| Compound | Symmetry | Functional | Result |
|---|---|---|---|
| LiIn2S3I | Cm | ML-r2SCAN+rVV10 | mh* 1.09 m_e |
| Ag2MgSnS4 | I-42m | ML-DFT (r2SCAN) | mh* 1.12 m_e |
| Hf2H8C7O4 | F222, #22 | ML-r2SCAN+rVV10 | mh* 2.55 m_e |
| K2PbBe2F8 | R-3m, #166 | ML-DFT (r2SCAN) | mh* 7.4 m_e |
| KSn2(PO4)3 | R-3 | ML-DFT (r2SCAN) | mh* 10.2 m_e |
| CaPtBr6 | P-31c, #163 | ML-r2SCAN+rVV10 | mh* 3.6 m_e |
| Pa3TlVAsO13 | P3m1 | ML-r2SCAN+rVV10 | mh* 2.68 m_e |
| Ba3TiO4(O2) | R3c, #161 | ML-DFT (r2SCAN) | mh* 4.9 m_e |
| InH16C11Cl3 | P2/c, #13 | ML-r2SCAN+rVV10 | mh* 2.66 m_e |
| Zr2N2S | Immm | ML-DFT (r2SCAN) | mh* 0.64 m_e |
| RbPrZnTe3 | Cmcm, #63 | ML-r2SCAN+rVV10 | mh* 0.52 m_e |
| Pb3Sc2Se2S4 | R-3m, #166 | ML-r2SCAN+rVV10 | mh* 0.41 m_e |
| Zr2Ir2GeTe | P-4m2, #115 | ML-DFT (r2SCAN) | mh* 0.67 m_e |
| Ag2Al2SeS3 | C2 | ML-DFT (r2SCAN) | mh* 1.58 m_e |
| SrI2·6H2O | P321, #150 | ML-r2SCAN+rVV10 | mh* 1.80 m_e |
| Sn8Bi8Te15Se5 | P42/nmc | ML-r2SCAN+rVV10, averaged at 300 K | average hole effective mass 0.248 m_e |